Neither calculated nor measured, every value below is a machine-learned model's estimate of what the named method would find. Some random noise has been added.

If ML-estimated DFT-HSE06 is used for Na on Si's site next to interstitial Zr in diamond cubic Si (Fd-3m), the resulting complex binding energy for neutral defects (isolated defects minus complex) is 2.7 eV.
The segregation energy (final minus initial energy as the dopant leaves the semiconductor interior for the best interface site) that ML-estimated DFT-r2SCAN assigns to the Na_i defect where NbGe₂ meets Ge(110) (remark: an idealized interface) is about -2.2 eV.
In the case of Ir(111) bonded to MoB₂(101̄4) with B impurities at 1.3e15 cm⁻² in between (remark: not checked against measurements), the relaxed interfacial work of separation from ML-estimated DFT-r2SCAN is 3.61 J m-2.
This section concerns the Mn_W substitutional defect directly beside an extra C atom on the monolayer in single-layer WS₂, whose neutral binding energy (referenced to the two isolated neutral defects, positive if pairing is favoured) in ML-estimated DFT-HSE06 is about 0.74 eV.
With ML-estimated r2SCAN+rVV10, the separation energy per unit area (after relaxation, impurity kept on the side that minimizes the energy) for In(101) deposited over an amount of Cl equivalent to 1.07 ML on Hf-terminated SrHfO₃(101) (remark: this method failed a lab check: a work of adhesion's change between two substrates) is 0.91 J m-2.
Method: ML-estimated DFT-HSE06; property: binding energy Eb for neutral defects (positive = bound); structure: a defect pair of a hydrogen interstitial and a sodium-on-silicon substitution (Hᵢ–Na_Si) in zincblende SiGe (F4̄3m, ordered alloy); value: 2.14 eV.
Using ML-estimated DFT-HSE06, we find that the binding energy (positive if they attract) (between neutral defects) for the arsenic-zinc pair (As$_{\mathrm{Si}}$–Zn$_{\mathrm{i}}$) in zincblende Si$_{0.5}$Ge$_{0.5}$ (ordered alloy) is 0.5 eV.
Based on ML-estimated DFT-r2SCAN, the bulk-to-interface segregation energy for a substitutional In atom at the interface of Si(111) with an overlayer of CoSi (remark: an idealized interface) is estimated at about -1.2 eV.
